ML-r²SCAN with HSE06 band edges gives a film of ErPt2 on 3C-SiC(100) (remark: this method failed a lab check; 4f levels left out) a φ_Bn of 0.7 eV.
ML-r²SCAN with HSE06 band edges gives Ti2AlC on c-BN(110) (remark: this method failed a lab check) a φ_Bn of 3.2 eV.